# Learned estimates of DFT results for materials that may not exist

When the (110) surface plane of Ce₂Ge₂PdRu in C2/c is calculated with ML-RPBE, the adsorption energy of O by RPBE is -1.84 eV.